Estimates for ideal, clean interfaces

Calculations on CoGe(001)/SrMg(111) with estimated r²SCAN+rVV10 yield a work of separation of 2.6 J/m2.